A fitted model's guesses for materials that may not exist.

rhombohedral TiLa3O6 (R-3) by ML-r2SCAN+U → phonon zero-point energy EZP 51.5 meV atom⁻¹
rhombohedral SnInSbTe (R3m) by ML-r2SCAN+rVV10 → phonon zero-point energy EZP 18.8 meV atom⁻¹
trigonal Sn2Cu3Sb2 (P-3m1) by ML-r2SCAN → phonon zero-point energy EZP 20.6 meV atom⁻¹
rhombohedral Pt9La2Sr (R-3m) by ML-r2SCAN → phonon zero-point energy EZP 19.8 meV atom⁻¹
rhombohedral WAl15Sc12Ca4 (R3m) by ML-r2SCAN → phonon zero-point energy EZP 38.1 meV atom⁻¹
rhombohedral V2ZrGe2 (R-3m) by ML-r2SCAN → phonon zero-point energy EZP 38.3 meV atom⁻¹
K2(H6TeO6)(SO4) (C2/c) by ML-r2SCAN → phonon zero-point energy EZP 145 meV atom⁻¹
Mn2ZnO3 (P-3) by ML-r2SCAN → phonon zero-point energy EZP 53.7 meV atom⁻¹
tetragonal Na5PO4Te (P4/nmm) by ML-r2SCAN → phonon zero-point energy EZP 58.7 meV atom⁻¹
triclinic lutetium thiophosphate (P-1) by ML-r2SCAN+rVV10 → phonon zero-point energy EZP 47.8 meV atom⁻¹
SiGeSe3 (R-3) by ML-r2SCAN+rVV10 → phonon zero-point energy EZP 34.2 meV atom⁻¹
cubic Cr4CuSe8 (F-43m) by ML-r2SCAN → phonon zero-point energy EZP 30.1 meV atom⁻¹
monoclinic YTlLa2O6 (C2/m) by ML-r2SCAN → phonon zero-point energy EZP 49.5 meV atom⁻¹
TbAcO3 (Pnma) by ML-r2SCAN+U → phonon zero-point energy EZP 47.5 meV atom⁻¹
triclinic SrV2SbWO11 (P1) by ML-r2SCAN+U → phonon zero-point energy EZP 71.4 meV atom⁻¹
tetragonal EuSbO4 (I4_1/a) by ML-r2SCAN → phonon zero-point energy EZP 64.2 meV atom⁻¹
trigonal Zn21Si3Mo5As21Rh7 (P-3m1) by ML-r2SCAN → phonon zero-point energy EZP 31.0 meV atom⁻¹
tetragonal AlCd2 (P4_2/mnm) by ML-r2SCAN → phonon zero-point energy EZP 22.9 meV atom⁻¹
triclinic TbLiP2S6 (P-1) by ML-r2SCAN → phonon zero-point energy EZP 49.1 meV atom⁻¹
monoclinic potassium bismuth sulfide (C2/c) by ML-r2SCAN+rVV10 → phonon zero-point energy EZP 26.7 meV atom⁻¹
CdAu2O4 (I41/a) by ML-r2SCAN → phonon zero-point energy EZP 61.2 meV atom⁻¹
tetragonal Hg2Rb3F7 (I4/mmm) by ML-r2SCAN → phonon zero-point energy EZP 26.4 meV atom⁻¹
monoclinic thulium tantalate (P2) by ML-r2SCAN → phonon zero-point energy EZP 67.2 meV atom⁻¹
tetragonal PbFeSe2 (P-4m2) by ML-r2SCAN+rVV10 → phonon zero-point energy EZP 22.7 meV atom⁻¹
tetragonal SnSrF4 (P4/nmm) by ML-r2SCAN+rVV10 → phonon zero-point energy EZP 39.3 meV atom⁻¹
monoclinic Co5V2YO15 (C2/m) by ML-r2SCAN+U+rVV10 → phonon zero-point energy EZP 81 meV atom⁻¹
tetragonal Th8Br7N8F (P4/nmm) by ML-r2SCAN → phonon zero-point energy EZP 43.6 meV atom⁻¹
HfIr2S6 (R3) by ML-r2SCAN+rVV10 → phonon zero-point energy EZP 45.3 meV atom⁻¹
rhombohedral Bi4LiNaSe12 (R-3) by ML-r2SCAN → phonon zero-point energy EZP 21.3 meV atom⁻¹
triclinic NdPrK2Te4 (P1) by ML-r2SCAN+rVV10 → phonon zero-point energy EZP 17.9 meV atom⁻¹
monoclinic SnAlCa3LiAs2 (P2_1/c) by ML-r2SCAN → phonon zero-point energy EZP 33.2 meV atom⁻¹
rhombohedral ScZrLa14 (R3m) by ML-r2SCAN → phonon zero-point energy EZP 14.0 meV atom⁻¹